Formula; Functional; Remark; Result
PbSnO3/PbGe0.75Ti0.25O3 heterostructure grown on KTa0.75Sb0.25O3(001); an ML model of a dielectric-dependent hybrid + spin-orbit coupling; this method failed a lab check; valence band discontinuity ΔEv (positive if higher in PbSnO3) -0.41 eV
CaZrO3/SrSnO3 heterostructure grown on Sr0.5Ca0.5Zr0.75Ti0.25O3(001); an ML model of a dielectric-dependent hybrid + spin-orbit coupling; this method failed a lab check; valence band discontinuity ΔEv (positive if higher in CaZrO3) 0.26 eV
β-Ga1.25Al0.75O3/β-Al0.5In0.25Ga1.25O3 heterostructure grown on β-Al0.25In0.25Ga1.5O3(−201); an ML model of a dielectric-dependent hybrid + spin-orbit coupling; this method failed a lab check; valence band discontinuity ΔEv (positive if higher in β-Al0.75Ga1.25O3) -0.21 eV
β-Al0.75In0.5Ga0.75O3/β-Al1.25In0.25Ga0.5O3 heterostructure grown on β-Ga2O3(010); an ML model of a dielectric-dependent hybrid + spin-orbit coupling; this method failed a lab check; valence band discontinuity ΔEv (positive if higher in β-Al0.75In0.5Ga0.75O3) 0.18 eV
PbHfO3/LaSc0.75Al0.25O3 heterostructure grown on NaTa0.5Sb0.5O3(001); an ML model of a dielectric-dependent hybrid + spin-orbit coupling; this method failed a lab check; valence band discontinuity ΔEv (positive if higher in PbHfO3) 0.81 eV
β-Ga0.75Al1.25O3/β-Al0.5In0.25Ga1.25O3 heterostructure grown on β-Al0.75Ga1.25O3(010); an ML model of a dielectric-dependent hybrid + spin-orbit coupling; this method failed a lab check; valence band discontinuity ΔEv (positive if higher in β-Al1.25Ga0.75O3) -0.20 eV
SrGeO3/SrSnO3 heterostructure grown on SrZr0.25Ti0.75O3(001); an ML model of a dielectric-dependent hybrid + spin-orbit coupling; this method failed a lab check; valence band discontinuity ΔEv (positive if higher in SrGeO3) 0.87 eV
SrTiO3/CaHfO3 on PrScO3(001); an ML model of a dielectric-dependent hybrid + spin-orbit coupling; this method failed a lab check; valence band discontinuity ΔEv (positive if higher in SrTiO3) 0.83 eV
NaSbO3/Ba0.5Sr0.5Zr0.75Sn0.25O3 heterostructure grown on PbHf0.25Ti0.75O3(001); an ML model of a dielectric-dependent hybrid + spin-orbit coupling; this method failed a lab check; valence band discontinuity ΔEv (positive if higher in NaSbO3) -0.23 eV
LaScO3/PbSnO3 heterostructure grown on SrTiO3(001); an ML model of a dielectric-dependent hybrid + spin-orbit coupling; this method failed a lab check; valence band discontinuity ΔEv (positive if higher in LaScO3) -0.49 eV
β-Al1.5Ga0.5O3/β-Al0.5In0.5GaO3 on β-Ga2O3(−201); an ML model of a dielectric-dependent hybrid + spin-orbit coupling; this method failed a lab check; valence band discontinuity ΔEv (positive if higher in β-Al1.5Ga0.5O3) -0.75 eV
LaScO3/SrHfO3 heterostructure grown on SrTiO3(001); an ML model of a dielectric-dependent hybrid + spin-orbit coupling; this method failed a lab check; valence band discontinuity ΔEv (positive if higher in LaScO3) 0.56 eV
β-In0.5Al0.5GaO3/β-In0.5Al1.5O3 heterostructure grown on β-Ga2O3(010); an ML model of a dielectric-dependent hybrid + spin-orbit coupling; this method failed a lab check; valence band discontinuity ΔEv (positive if higher in β-Al0.5In0.5GaO3) 0.45 eV
PbTiO3/CaTiO3 heterostructure grown on BiScO3(001); an ML model of a dielectric-dependent hybrid + spin-orbit coupling; this method failed a lab check; valence band discontinuity ΔEv (positive if higher in PbTiO3) 0.99 eV
SrHf0.75Zr0.25O3/AgNbO3 heterostructure grown on SrZr0.75Sn0.25O3(001); an ML model of a dielectric-dependent hybrid + spin-orbit coupling; this method failed a lab check; valence band discontinuity ΔEv (positive if higher in SrZr0.25Hf0.75O3) -1.28 eV
KTaO3/AgTaO3 heterostructure grown on K0.5Ag0.5NbO3(001); an ML model of a dielectric-dependent hybrid + spin-orbit coupling; this method failed a lab check; valence band discontinuity ΔEv (positive if higher in KTaO3) -0.67 eV
Ag0.5Na0.5NbO3/BaHf0.25Zr0.75O3 heterostructure grown on LaScO3(001); an ML model of a dielectric-dependent hybrid + spin-orbit coupling; this method failed a lab check; valence band discontinuity ΔEv (positive if higher in Na0.5Ag0.5NbO3) 0.96 eV
CaHfO3/BaSnO3 heterostructure grown on NdScO3(001); an ML model of a dielectric-dependent hybrid + spin-orbit coupling; this method failed a lab check; valence band discontinuity ΔEv (positive if higher in CaHfO3) 0.27 eV
β-AlGaO3/β-Al0.25In0.25Ga1.5O3 heterostructure grown on β-Al0.75In0.5Ga0.75O3(010); an ML model of a dielectric-dependent hybrid + spin-orbit coupling; this method failed a lab check; valence band discontinuity ΔEv (positive if higher in β-AlGaO3) -0.01 eV
β-Al1.25In0.5Ga0.25O3/β-Ga1.25Al0.75O3 heterostructure grown on β-Al1.5In0.5O3(−201); an ML model of a dielectric-dependent hybrid + spin-orbit coupling; this method failed a lab check; valence band discontinuity ΔEv (positive if higher in β-Al1.25In0.5Ga0.25O3) 0.19 eV
NaTaO3/SrHf0.75Zr0.25O3 heterostructure grown on KTa0.25Nb0.75O3(001); an ML model of a dielectric-dependent hybrid + spin-orbit coupling; this method failed a lab check; valence band discontinuity ΔEv (positive if higher in NaTaO3) 0.29 eV
NaSb0.25Ta0.75O3/PbZrO3 heterostructure grown on KTaO3(001); an ML model of a dielectric-dependent hybrid + spin-orbit coupling; this method failed a lab check; valence band discontinuity ΔEv (positive if higher in NaTa0.75Sb0.25O3) -1.10 eV
Ca0.5Ba0.5SnO3/LaIn0.5Al0.5O3 heterostructure grown on LaAl0.5In0.5O3(001); an ML model of a dielectric-dependent hybrid + spin-orbit coupling; this method failed a lab check; valence band discontinuity ΔEv (positive if higher in Ba0.5Ca0.5SnO3) -0.64 eV
La0.5Bi0.5Lu0.5Y0.5O3/KNbO3 heterostructure grown on La0.5Bi0.5InO3(001); an ML model of a dielectric-dependent hybrid + spin-orbit coupling; this method failed a lab check; valence band discontinuity ΔEv (positive if higher in La0.5Bi0.5Lu0.5Y0.5O3) 0.56 eV